Surrogate-model predictions for possibly hypothetical materials (not first-principles results)

a-AsTeS (atomic ratio As:Te:S = 11:18:71) was studied in an ML model of a learned potential, where its dens. equals 3.14 g/cm³.
Within an ML model of a learned potential, a-GeAsTe (atomic ratio Ge:As:Te = 25:31:44) is found to have a dens. of 5.14 g/cm³.